Predictions of a model fitted to DFT (not calculations)

ML-HSE06 hybrid DFT run on Ag3TaTe3O (space group #160) finished: high-frequency dielectric constant = 6.3
ML-r2SCAN meta-GGA run on Cu2ZnGeSeS3 (space group #9) finished: ε_∞ (r2SCAN) = 9
ML-r2SCAN meta-GGA run on K6H20C26N6O17 (space group #62) finished: high-frequency dielectric constant = 2.6
ML-r2SCAN meta-GGA run on Y2ThSiON4 (space group #36) finished: ε_∞ (r2SCAN) = 6.2
ML-r2SCAN meta-GGA run on Ca7Zn7Si8O30 (space group Imma) finished: ε_∞ (r2SCAN) = 3.1
ML-PBEsol+U, on the structure from r2SCAN+U run on Y16BiMo15O48 (space group P-1) finished: high-frequency dielectric constant = 5.9
ML-HSE06 hybrid DFT run on KSr4Ca2RhSe8 (space group #1) finished: high-frequency dielectric constant = 5.5
ML-r2SCAN meta-GGA run on Ba2SnAs2 (space group P21/c) finished: high-frequency dielectric constant = 11
ML-r2SCAN meta-GGA run on CuGa3As2Se2 (space group #115) finished: high-frequency dielectric constant = 11
ML-r2SCAN and PBEsol+U run on LuY2O4 (space group C2/c) finished: high-frequency dielectric constant = 6.4
ML-r2SCAN meta-GGA run on SrYMgTaO6 (space group #4) finished: high-frequency dielectric constant = 4.0
ML-r2SCAN meta-GGA run on HoScGePSe5 (space group #12) finished: high-frequency dielectric constant = 10
ML-HSE06 hybrid DFT run on GdGaO3 (space group #14) finished: high-frequency dielectric constant = 3.7
ML-HSE06 hybrid DFT run on LiSmHP3O10 (space group #2) finished: high-frequency dielectric constant = 2.6
ML-r2SCAN+U and HSE06 run on PdFeBr6 (space group #2) finished: high-frequency dielectric constant = 6.1
ML-HSE06 hybrid DFT run on BaAl4As2O12 (space group #87) finished: high-frequency dielectric constant = 3.2
ML-HSE06 hybrid DFT run on La9Mo3Br3O20F2 (space group #2) finished: high-frequency dielectric constant = 3.9
ML-r2SCAN meta-GGA run on W3UO12 (space group #1) finished: ε_∞ (r2SCAN) = 5.2
ML-r2SCAN meta-GGA run on AlN2O7F3 (space group C2/c) finished: ε_∞ (r2SCAN) = 2.2
ML-r2SCAN meta-GGA run on MgZnTe2S2 (space group Cm) finished: ε_∞ (r2SCAN) = 7.9
ML-r2SCAN+U+rVV10 and HSE06 run on CaN2O4·2H2O (space group #15) finished: high-frequency dielectric constant = 2.4
ML-r2SCAN+U and HSE06 run on AcWO4 (space group #15) finished: high-frequency dielectric constant = 4.4
ML-HSEsol run on CdAlSnAs3 (space group #9) finished: high-frequency dielectric constant = 11
ML-r2SCAN meta-GGA run on TiBe8Sn7As16 (space group Cmc21) finished: high-frequency dielectric constant = 12